Machine-learning estimates, not calculations

Task: estimate the estimated r2SCAN+rVV10 result for CuS(0001) on top of NbIr(101).
Answer: work of separation W_sep 3.12 J/m²

Task: estimate the estimated r2SCAN+rVV10 result for Cr3C2(001) on top of Au(111).
Answer: work of separation W_sep 3.05 J/m²

Task: estimate the estimated r2SCAN+rVV10 result for WP2(021) on top of GaS(0001) (remark: this method failed a lab check: work of separation).
Answer: work of separation W_sep 0.22 J/m²

Q: What does estimated r2SCAN+rVV10 give for P6/mmm YSi2(10-10) on I41/amd TiO2(112) (remark: this method failed a lab check: work of separation)?
A: The work of separation W_sep is 0.76 J/m².

Task: estimate the estimated r2SCAN+rVV10 result for SnO(001) on top of Bi2TeO6(010).
Answer: work of separation W_sep 1.37 J/m²

Task: estimate the estimated r2SCAN+rVV10 result for SrMg(100) on top of MoSi2(101).
Answer: work of separation W_sep 2.55 J/m²

Q: What does estimated r2SCAN+rVV10 give for Fd-3m LaMg2(111) on Pm-3m Sc3InN(111)?
A: The work of separation W_sep is 2.3 J/m².

Q: What does estimated r2SCAN+rVV10 give for AgScO2(01-12) on top of cubic GaN(110)?
A: The work of separation W_sep is 1.67 J/m².

Q: What does estimated r2SCAN+rVV10 give for TbMg(110) on top of Pd4S(110)?
A: The work of separation W_sep is 3.99 J/m².

Task: estimate the estimated r2SCAN+rVV10 result for MgO2H2(0001) on top of SiS2(100).
Answer: work of separation W_sep 0.14 J/m²

Q: What does estimated r2SCAN+rVV10 give for PdCu3(100) on top of CuS2(100)?
A: The work of separation W_sep is 1.93 J/m².

Task: estimate the estimated r2SCAN+rVV10 result for Cs2SnCl6(111) on top of ε-GaSe(0001).
Answer: work of separation W_sep 0.24 J/m²